| Crystal | Space group | Theory | Estimated band gap [eV] |
|---|---|---|---|
| Bi2O | I41/amd | ML-DFT (PBEsol) | 0.00 |